Estimates, from a fitted model

# ML-estimated Debye temperature [kelvin]
Ba2Sr5Fe7As2O14, 368
Ti0.99Cu0.01B2, 1213
GdPtPd, 230
Ni6Cr6C, 481
HoMg2, 276
YNiSn3 (space group Cmmm), 244
K5CoNb2F17, 290
NaOs2As2, 240